Estimates for ideal, clean interfaces

ML-estimated r2SCAN+rVV10 run on Ru5Si3(110) (Pbam) grown on BaCu2Se2(100) (Pnma) (remark: this method failed a lab check: work of separation) finished: work of separation W_sep = 2.66 J/m2
ML-estimated r2SCAN+rVV10 run on Pm-3m CoAl(100) on P63/mmc V2AlC(0001) finished: work of separation W_sep = 5.85 J/m2